These calculated values have been blurred a little, so none is exact.

The value we adopt for the approximate HSE06 with spin–orbit coupling hole barrier from the first layer into the second of the interface of Mg₀.₁₈₇₅Zn₀.₈₁₂₅Se with Zn₀.₅₆₂₅Mg₀.₄₃₇₅S₀.₁₂₅Se₀.₈₇₅, (001) orientation, at the in-plane lattice constant of GaAs is about 0.2 eV.
Estimated hole barrier from the first layer into the second for the interface of Al₀.₀₆₂₅In₀.₉₃₇₅As with InSb₀.₂₅As₀.₇₅, (001) orientation, at the in-plane lattice constant of In₀.₉₃₇₅Al₀.₀₆₂₅As (approximate HSE06 with spin–orbit coupling): -0.26 eV.
This section concerns AlP/In0.625Ga0.375P on GaAs(001), whose hole barrier from the first layer into the second in approximate HSE06 with spin–orbit coupling is about -0.4 eV.
The approximate HSE06 with spin–orbit coupling prediction for the hole barrier from the first layer into the second of the interface of CdTe₀.₁₂₅Se₀.₈₇₅ with AlSb₀.₉₃₇₅As₀.₀₆₂₅, (110) orientation, at the in-plane lattice constant of InAs is about -0.96 eV.
Density functional theory with approximate HSE06 with spin–orbit coupling puts the hole barrier from the first layer into the second for the interface of Si with Ge₀.₅₃₁₂₅Si₀.₄₆₈₇₅, (001) orientation, at the in-plane lattice constant of Si at about -0.60 eV.
Estimated hole barrier from the first layer into the second for the interface of Ga₀.₆₈₇₅Al₀.₃₁₂₅P with AlP, (110) orientation, at the in-plane lattice constant of AlP (approximate HSE06 with spin–orbit coupling): 0.40 eV.
The approximate dielectric-dependent hybrid with spin–orbit coupling number for the hole barrier from the first layer into the second of the interface of SrSn₀.₇₅Hf₀.₂₅O₃ with KTaO₃, (001) orientation, at the in-plane lattice constant of SrZrO₃ is -0.64 eV.
Approximate HSE06 with spin–orbit coupling | the interface of GaSb₀.₁₈₇₅P₀.₈₁₂₅ with GaP, (001) orientation, at the in-plane lattice constant of GaP | hole barrier from the first layer into the second | 0.63 eV
In the approximate dielectric-dependent hybrid with spin–orbit coupling description of the interface of LaLu₀.₅Al₀.₅O₃ with NaTaO₃, (001) orientation, at the in-plane lattice constant of SrTiO₃, the hole barrier from the first layer into the second is about 0.56 eV.
